Approximate values: calculated results with some random noise added.

The approximate HSE data give the metastable transition level below conduction band (-1/-2) for a pair made of arsenic replacing silicon and boron replacing silicon in α-quartz silicon dioxide (remark: the host may rearrange around As_Si–B_Si(-2)) as 2.32 eV.
Applied to InAs/InAs₁₋ₓPₓ (x = 0.5625), coherently strained to (001)-oriented InAs₀.₄₃₇₅P₀.₅₆₂₅, approximate HSE06+SOC gives the electron barrier from the first layer into the second as 0.55 eV.
For the hole barrier for Hf on AlGaN2(000-1) (remark: this method failed its lab check), the approximate r2SCAN with HSE06 band edges value is about 4.4 eV.
For a pair made of carbon replacing oxygen and silicon replacing hafnium in m-hafnia, the binding energy (positive if they attract) (C_O(-2) + Si_Hf(0) → C_O–Si_Hf(-2)) expected from approximate HSE is about 1.1 eV.
For reference, the approximate r²SCAN segregation energy at the deepest site for B dissolved in Ni at 500 K is -1.7 eV.
Going by approximate r2SCAN+rVV10 with HSE06 band edges, the conduction offset (film less substrate) for the PbTiO₃ (100) [P4mm]/ZnSe (110) [F4̄3m] interface should be about -0.2 eV.
In the approximate r²SCAN description of Br_i at the GaP/Si(001) heterointerface (1.69×10¹⁴/cm²), the segregation energy (from the interior of GaP) is -0.39 eV.
What does approximate r2SCAN (VASP, relaxed) give for the shift of the electron barrier of the B-doped a-Ti₀.₅₀Si₀.₅₀/Si contact (sample 7, dopant on Si site 11 in the film, coordination 7 Ti + 2 Si)? 0.15 eV.
Note on Pa-3 PtP2(100) on C2/m Al2O3(100): conduction offset (film less substrate) with approximate r2SCAN+rVV10 with HSE06 band edges is about -2.86 eV.
Estimated transition level below conduction band (+1/0) for a pair made of sulfur replacing oxygen and the lithium interstitial in monoclinic hafnia (remark: some electrons of S_O–Li_i(0) may be the host's own; a level of S_O–Li_i may be missing) (approximate HSE): about 0.16 eV.
For reference, the approximate PBE0 transition level above valence band (0/-1) for Ca on Zr's site next to La on Zr's site in monoclinic ZrO2 (P21/c) (remark: the host may rearrange around Ca_Zr–La_Zr(0); the host may rearrange around Ca_Zr–La_Zr(-1)) is about 1.00 eV.
Result for Pd migration by the vacancy mechanism in Al (Fm-3m, fcc, on Al's site, paired with a vacancy of Al), approximate r²SCAN level, vacancy formation energy: 0.5 eV.
Approximate HSE | a pair made of carbon replacing oxygen and indium replacing gallium in beta-gallium(III) oxide (C2/m, monoclinic) | binding energy (positive if they attract) (between neutral defects) | -0.56 eV
The approximate HSE value of the metastable transition level above valence band (+1/0) for a pair made of zirconium replacing hafnium and the hydrogen interstitial in o-hafnia (Pca2₁, orthorhombic) is 5.20 eV.
The entry for Bi_Si at the GaP/Si(001) heterointerface (0.84×10¹⁴/cm²) records the approximate r²SCAN segregation energy (from the interior of Si) as 0.02 eV.
For the binding energy (positive if they attract) (between neutral defects) of a pair made of a substitutional carbon dopant and a substitutional gallium dopant in diamond cubic silicon (Fd3̄m, cubic), approximate HSE yields about 1.17 eV.
The approximate r²SCAN number for the partition energy (inside In0.5Al0.5As less inside InP) of Ga in place of Al or In at the interface of In0.5Al0.5As on InP(001) (1.43×10¹⁴ per cm²) is 0.2 eV.
